Estimates, from a fitted model

# ML-estimated enthalpy of formation [eV/atom]; ML-estimated total thermal conductivity [W/(m K)]
La5Ir3 is -0.65 1.84
YRu2 is -0.26 13.8
silver hexafluoroaluminate is -2.23 1.02
GeBi6Se10 is -0.31 0.73
LuSBr [R-3m] is -2.24 3.22
Co2CrSn is -0.07 16.6
FeCu2Ag2GeS5 is -0.38 0.74
TbBiBr6 is -1.40 0.427
CsFeO2 is -1.79 3.13
Mg2P6 is -0.43 5.1
LuH3O3 is -2.07 3.05
Cu1.7Co1.3O4 [Fd-3m] is -1.01 6.2
Al2Cu3S6O18 [P21/c] is -1.60 2.49
PbH4Cr(SeO4)2 is -1.18 1.11
GaClO is -1.89 6.4
Ca3W0.4Te0.6O6 is -2.83 2.32
Gd4Si3 is -0.81 2.19
Na2FeSnSe4 [I-42m] is -0.76 1.19
Cu3NaSe2 [I4132] is -0.48 0.65
silver hexafluorophosphate is -2.41 0.84
Sb2Cu is -0.03 26.1
Li2CaMg4Si2Ge is -0.40 1.90
Cs3FeO3 is -1.62 0.93
Cd2HS5As is -0.39 1.05